Machine-learning estimates, not calculations

Q: What does surrogate HSE06 give for a single C atom replacing Ga paired with Sn at a site normally held by Ga at nearest-neighbour distance in beta-Ga2O3?
A: The binding energy in the neutral charge state is 0.62 eV.

Task: estimate the ML-predicted r2SCAN result for Fe on the Hf site paired with a Hf vacancy, q = -4 in HfO2 (monoclinic).
Answer: migration energy 2.64 eV

Q: What does estimated r2SCAN give for N in interstitial configuration, q = 0 in zinc-blende CdTe?
A: The migration barrier is 0.77 eV.

Task: estimate the ML-predicted HSE06 result for interstitial manganese beside manganese substituting for zirconium in monoclinic ZrO2.
Answer: binding energy of the complex formed via Mn_Zr(0) + Mn_i(+3) → Mn_Zr–Mn_i(+3) 1.01 eV